Machine-learning estimates, not calculations

Compound  Symmetry  Case  Method  Remark  Result
HfZrO4  Pc  scandium migration by the interstitial mechanism, ordered ferroelectric, charge +3  ML-estimated HSE06  -  diffusion barrier 2.42 eV
θ-Al2O3  C2/m  nearest-neighbour pair of substitutional Na on the Al site and substitutional Cu on the Al site  estimated HSE06  -  binding energy (positive if they attract) (Fermi level at the valence band's top) 0.35 eV
bixbyite In2O3  Ia-3  nearest-neighbor pair of an extra, interstitial Li atom and substitutional Fe on the In sublattice  ML-predicted HSE06  -  stabilization energy of the pair in Fe_In(+1) + Li_i(+1) → Fe_In–Li_i(+2) -0.2 eV
hexagonal BN  -  Re atom occupying a B site beside a Mn_B substitution  ML-predicted HSE06  -  binding energy at E_F = the valence band's top -1.21 eV
zinc-blende ZnTe  -  interstitial La carrying total charge +1  ML-HSE06  -  hopping barrier for long-range diffusion 1.17 eV
zinc-blende AlAs  -  N_As-Ta_Al pair  ML-HSE06  shallow levels aren't counted  transition level above valence band (+1/0) 1.1 eV
zinc-blende GaP  F-43m  F substituting for P with Be on the Ga sublattice as its nearest neighbour  estimated HSE06  shallow levels aren't counted  ε(+1/0) measured down from the conduction band edge 0.82 eV
4H-SiC  -  Sn_Si-Na_i pair  surrogate HSE06  -  binding energy (positive if they attract) (between neutral defects) 0.13 eV
cubic BAs  F-43m  single Si atom replacing B and Ga on the As sublattice side by side  estimated HSE06  -  association energy for Ga_As(-1) + Si_B(+1) → Ga_As–Si_B(0) 0.78 eV
Ge-I  -  first-neighbour pair formed by As on the Ge sublattice and F at a site normally held by Ge  ML-predicted HSE06  shallow levels aren't counted  transition level above valence band (+1/0) 0.28 eV
bulk 2H-MoS2  -  Ge substituting for Mo paired with Ti at a Mo site  ML-predicted HSE06  shallow levels aren't counted  -2/-3 charge-state transition energy above the VBM 1.22 eV
wurtzite GaN  P63mc  Hf replacing a Ga atom paired with a Ga atom at an interstitial site  ML-HSE06  -  pair binding energy (Hf_Ga(+1) + Ga_i(+1) + 2 e⁻ → Hf_Ga–Ga_i(0)) 0.65 eV